Surrogate-model predictions for real and hypothetical materials (not calculations).

Calculations on MgFe$_{2}$SnAs$_{4}$ (I$\bar{4}$2m, No. 121) with ML-r²SCAN and r²SCAN+rVV10 yield a low-frequency dielectric constant of 18.